Machine-learning estimates, not calculations

ML-HSE06 run on zinc-blende GaAs (F-43m), nearest-neighbour pair of one Ag atom in place of a host Ga atom and the I-on-As substitution (remark: shallow levels aren't counted) finished: E_C − ε(+1/0) = 1.3 eV
surrogate HSE06 run on 4H-SiC (P63mc), Co atom at an interstitial site beside an I_Si substitution finished: fixed-charge binding energy for I_Si(0) + Co_i(0) → I_Si–Co_i(0) = 1.45 eV
estimated HSE06 run on Si2N2O (Cmc21), complex of Hf at a site normally held by Si and one Sb atom in place of a host Si atom at nearest-neighbour separation finished: binding energy associated with Hf_Si(0) + Sb_Si(+1) → Hf_Si–Sb_Si(+1) = 0.17 eV
surrogate HSE06 run on m-HfO2, Ba_Hf-N_i pair finished: binding energy of the pair in charge state -3 = 0.1 eV
estimated HSE06 run on diamond cubic Si, Co interstitial paired with the P-on-Si substitution at nearest-neighbour distance (remark: shallow levels aren't counted) finished: energy of the +2/+1 transition below the conduction band bottom = 0.54 eV
surrogate HSE06 run on α-quartz SiO2, interstitial Si atom with the Fe_i defect as its nearest neighbour finished: complex binding energy for total charge +3 = -1.76 eV
surrogate r2SCAN run on α-Al2O3, interstitial Cr atoms [+1] finished: long-range migration barrier = 3.23 eV
ML-HSE06 run on zinc-blende GaSb, complex of Ca at a Ga site and Sr replacing a Ga atom finished: binding energy (positive if they attract) (Ca_Ga(-1) + Sr_Ga(-1) → Ca_Ga–Sr_Ga(-2)) = -0.27 eV